Estimated by a model fitted to DFT

{"compound": "wurtzite GaN", "space_group": "P63mc", "system": "Y on Ga's site next to interstitial Ga", "method": "ML-estimated HSE06", "E_b for Y_Ga⁰ + Ga_i⁺¹ → (Y_Ga–Ga_i)⁺¹ (> 0 is attractive) [eV]": 0.36}
{"compound": "cubic Y2O3", "space_group": "Ia-3, no. 206", "system": "(Na_Y + Al_Y) complex", "method": "ML-HSE06", "E_b for Al_Y⁺¹ + Na_Y⁰ → (Al_Y–Na_Y)⁺¹ (> 0 is attractive) [eV]": 1.21}
{"compound": "rhombohedral LiTaO3", "space_group": "R3c, no. 161", "system": "migration of the Zr interstitial, 2+ charge state", "method": "ML-predicted r2SCAN", "migration barrier [eV]": 1.9}
{"compound": "beta-Ga2O3", "space_group": "C2/m, no. 12", "system": "(Sr_Ga + Sn_Ga) complex", "method": "ML-estimated HSE06", "E_b for neutral pair from neutral constituents (> 0 is attractive) [eV]": 3.67}
{"compound": "ZnTe", "system": "(N_Te + C_Te) complex", "method": "ML-HSE06", "remark": "shallow levels aren't counted", "(−1/−3) transition level above the valence band [eV]": 0.66}
{"compound": "GaSb", "system": "migration of the S interstitial, neutral charge state", "method": "ML-estimated HSE06", "migration barrier [eV]": 0.87}
{"compound": "α-quartz SiO2", "space_group": "P3_221, no. 154", "system": "migration of the Sb interstitial, 1+ charge state", "method": "ML-estimated r2SCAN", "migration barrier [eV]": 0.6}
{"compound": "SiC", "space_group": "P63mc", "system": "I migration by the interstitial mechanism, 4H, charge +1", "method": "ML-r2SCAN", "migration barrier [eV]": 1.74}
{"compound": "h-BN", "space_group": "P63/mmc", "system": "Ga on N's site next to interstitial Cl", "method": "ML-HSE06", "remark": "shallow levels aren't counted", "(+1/0) donor level above the valence band [eV]": 2.66}
{"compound": "InP", "system": "(W_In + Mn_In) complex", "method": "ML-predicted HSE06", "remark": "shallow levels aren't counted", "(+2/+1) double donor level above the valence band [eV]": 0.42}
{"compound": "ZnO", "system": "migration of the Pt interstitial, 3+ charge state", "method": "ML-predicted r2SCAN", "migration barrier [eV]": 1.02}
{"compound": "zinc-blende GaAs", "space_group": "F-43m", "system": "interstitial C next to interstitial Cu", "method": "ML-predicted HSE06", "remark": "shallow levels aren't counted", "(+1/0) donor level above the valence band [eV]": 0.69}
{"compound": "zinc-blende ZnS", "system": "(Sc_Zn + C_Zn) complex", "method": "ML-estimated HSE06", "remark": "shallow levels aren't counted", "(+1/−1) transition level above the valence band [eV]": 2.44}
{"compound": "2H-WS2", "space_group": "P6_3/mmc, no. 194", "system": "(Nb_W + As_S) complex", "method": "ML-HSE06", "remark": "shallow levels aren't counted", "acceptor ionization energy (0/−1) [eV]": 0.35}
{"compound": "MgO", "space_group": "Fm-3m", "system": "Ga on O's site next to interstitial Mn", "method": "surrogate HSE06", "E_b for Ga_O⁺³ + Mn_i⁺² → (Ga_O–Mn_i)⁺⁵ (> 0 is attractive) [eV]": -1.11}
{"compound": "zinc-blende SiGe", "space_group": "F-43m, no. 216", "system": "(Zn_Ge + P_Si) complex, ordered alloy", "method": "ML-predicted HSE06", "E_b for n-type limit, E_F = E_c (> 0 is attractive) [eV]": 1.04}
{"compound": "Si", "system": "(F_i + Ag_Si) complex", "method": "surrogate HSE06", "E_b for Ag_Si⁰ + F_i⁻¹ → (Ag_Si–F_i)⁻¹ (> 0 is attractive) [eV]": 1.09}
{"compound": "2H-WSe2", "space_group": "P6_3/mmc, no. 194", "system": "(Te_Se + Si_W) complex", "method": "estimated HSE06", "E_b for Si_W⁰ + Te_Se⁰ → (Si_W–Te_Se)⁰ (> 0 is attractive) [eV]": 0.04}
{"compound": "Ge", "system": "(S_Ge + Au_Ge) complex", "method": "estimated HSE06", "E_b for Au_Ge⁻¹ + S_Ge⁺¹ → (Au_Ge–S_Ge)⁰ (> 0 is attractive) [eV]": 1.59}
{"compound": "monoclinic ZrO2", "space_group": "P21/c", "system": "Hf on Zr's site next to I on O's site", "method": "ML-HSE06", "remark": "shallow levels aren't counted", "(+4/+3) transition level below the conduction band [eV]": 5.02}
{"compound": "alpha-SnO", "space_group": "P4/nmm, no. 129", "system": "(F_i + P_O) complex", "method": "surrogate HSE06", "E_b for E_F = E_v + E_g/2 (> 0 is attractive) [eV]": 0.58}
{"compound": "monoclinic HfO2", "system": "(N_i + v_O) complex", "method": "ML-HSE06", "E_b for v_O⁺² + N_i⁻¹ → (v_O–N_i)⁺¹ (> 0 is attractive) [eV]": 2.39}
{"compound": "AlN", "system": "(Zr_Al + Zn_Al) complex", "method": "ML-HSE06", "E_b for Zn_Al⁻¹ + Zr_Al⁰ → (Zn_Al–Zr_Al)⁻¹ (> 0 is attractive) [eV]": 0.18}
{"compound": "CdTe", "system": "migration of the Ge interstitial, 4+ charge state", "method": "ML-predicted HSE06", "migration barrier [eV]": 1.3}